{"formula": "Hf2MoGa5", "sg": "I4/mmm", "xc": "ML-r²SCAN", "shear modulus [GPa]": 73}
{"formula": "RhMnSn4", "sg": "P4/mmm", "xc": "ML-r²SCAN", "shear modulus [GPa]": 30.5}
{"formula": "LiVO3 (lithium metavanadate)", "sg": "Pca2_1", "xc": "ML-r²SCAN", "shear modulus [GPa]": 23.5}
{"formula": "Hf3TiPd4Ge4", "sg": "Pm", "xc": "ML-r²SCAN", "shear modulus [GPa]": 70}
{"formula": "Li2La2Cd3", "sg": "I4/mmm", "xc": "ML-r²SCAN+rVV10", "shear modulus [GPa]": 18.3}
{"formula": "Ni2PtV", "sg": "I4/mcm", "xc": "ML-r²SCAN", "shear modulus [GPa]": 100}
{"formula": "Sc4Ni3Sn", "sg": "Im-3m", "xc": "ML-r²SCAN", "shear modulus [GPa]": 42.7}
{"formula": "KRb3Fe4O8", "sg": "Pmmn", "xc": "ML-r²SCAN", "shear modulus [GPa]": 24.5}
{"formula": "V5Mo4Au", "sg": "Pmm2", "xc": "ML-r²SCAN", "shear modulus [GPa]": 82}
{"formula": "Ge6H12MnN8O2", "sg": "C2/c", "xc": "ML-r²SCAN+rVV10", "shear modulus [GPa]": 13.1}
{"formula": "ZrAsS4", "sg": "C2/m", "xc": "ML-r²SCAN+rVV10", "shear modulus [GPa]": 19.3}
{"formula": "Ra2PbThO6", "sg": "R-3", "xc": "ML-r²SCAN", "shear modulus [GPa]": 51}